formula  symmetry  functional  density-of-states mass of conduction electrons [mₑ]
Rb2NpO2I4  C2/m  ML-r2SCAN+rVV10  13
CrMoNb3O14Ti  #26  ML-r2SCAN+U  2.2
Bi2CaK2Sr  #164  ML-r2SCAN+rVV10  0.14
K2PuSbSe4  #10  ML-r2SCAN+rVV10  10
C8H7KTe2  #14  ML-r2SCAN+rVV10  3
Mg4O25S6Sc2  #147  ML-r²SCAN  22
F2H2Mn  #12  ML-r2SCAN+U+rVV10  0.7
Ag2Br6Sn  #14  ML-r2SCAN+rVV10  0.4
CrK2O7Se  #12  ML-r²SCAN  14
AsK3Se4  #160  ML-r2SCAN+rVV10  0.6
BaPbMo2O8  I-4m2  ML-r²SCAN  3
Fr2H12N6Sn  #147  ML-r²SCAN  0.4
Ba4P6Sr8Te3  #164  ML-r2SCAN+rVV10  1.0
Cl10Pb2Sr3  #166  ML-r2SCAN+rVV10  2.4
GaS4Sb  #11  ML-r2SCAN+rVV10  0.9
spinel MgTe4Y2  -  ML-r2SCAN+rVV10  0.4
AcLaN4W  #11  ML-r²SCAN  1.4
MnO6Sr2Zr  #225  ML-r2SCAN+U  2.2
Ca2O6VY  #148  ML-r²SCAN  3
As2Sr2Zn  #36  ML-r2SCAN+rVV10  0.14
Co2Sb3As3  R-3  ML-r2SCAN+rVV10  2.0
As2CsSe3  #62  ML-r2SCAN+rVV10  1.5
K3Se4U  #13  ML-r2SCAN+rVV10  12
InLaO6Sr3  #2  ML-r²SCAN  0.4